Values estimated by a neural network:

When orthorhombic VFeB₆ (vanadium iron boride) (space group Amm2) is calculated with ML-r2SCAN, the ρ·λ is 25 ×10⁻¹⁶ Ω m².